InAsSe2S2(10-2) surface (space group C2, #5), from the bulk band edges | ML-DFT-HSE06 | IP: 6.52 eV